# Estimates from a network trained on simulations for materials that may not exist

compound	symmetry	system	theory	remark	result
HfSb on amorphous ZrO2	-	-	ML-r2SCAN	a learned potential made the glass; this method failed a lab check	metal gate effective work function 3.77 eV
Fe2AlSn	Pmn21	Sn and Fe on each other's sites, charge: 0	ML-r2SCAN	-	E_f (close antisite pair) 1.33 eV
Y6In2BO	Fm-3m	(100) surface	ML-r2SCAN	-	WF 3.13 eV
H6LuNaRu	No. 216	neutral Vac_Lu center, lutetium-rich environment	ML-r2SCAN	-	E_form 7.42 eV
tetragonal RbN3(001) covered by tetragonal SnO2(100)	-	-	ML-r²SCAN+rVV10	this method failed a lab check	separation work 0.72 J m⁻²
ML MoS2 on a Cu(100) electrode	-	-	ML-r²SCAN+rVV10 with HSE06 band edges	this method failed a lab check	E_c − E_F at the interface 0.57 eV
Sc2Ir5AlSi2	P4/mbm	-	ML-r2SCAN	-	unscreened plasma frequency 4.05 eV
NaTaO3(010)–Cd(0001) interface	-	-	ML-r²SCAN+rVV10	this method failed a lab check	ideal work of separation (W_sep) 0.45 J m⁻²